Estimates, from a fitted model

# ML-estimated electron affinity [eV]; ML-estimated θ_D [K]
Zn$_{1.2}$Si$_{0.8}$N$_2$ = 2.68 670
Cd$_6$Pr$_2$Rb$_9$Sb$_3$P$_6$ = 1.89 190
SnCdLi$_2$Te$_4$ = 4.24 169
PdNb$_2$Se$_2$O$_4$ = 4.80 289
Cd$_3$As$_{1.9}$P$_{0.1}$ = 4.10 188
K$_2$CsAs = 0.90 157
H$_6$SnCNF$_3$ = 2.39 251
Br$_2$O$_4$ = 4.31 200
Zn$_{1.35}$Sn$_{0.65}$N$_2$ = 4.34 464
SnI$_3$CH$_5$P$_2$ = 3.81 141
lutetium bromide (C2/m) = 2.87 134
CsZn0.95Mg0.05P = 1.85 234
K6AlAs3 = 1.43 200
Pnma GeSe$_{0.98}$O$_{0.02}$ = 4.08 220
Ga$_3$CeN$_4$ = 3.09 501
KBr$_{0.8}$Cl$_{0.2}$ = 0.82 179
SeBr2 = 4.25 118
Ti$_2$SeN$_2$ = 4.86 507
K6Sb2PdS7 = 2.03 195
Zn$_{0.15}$Sn$_{1.85}$N$_2$ = 4.28 381
Zn$_{1.24}$Sn$_{0.76}$N$_2$ = 4.22 459
CuH6PSnCl3 = 3.33 219
Cd$_4$SiAs$_4$ = 4.12 221